Neural-network predictions for real and hypothetical materials (not calculations)

ML-DD-RSH-CAM run on Li₈NNaSe₃ (space group No. 221), Na_N (remark: further charges may be stable) finished: (-/0) charge transition level above the VBM = 3.8 eV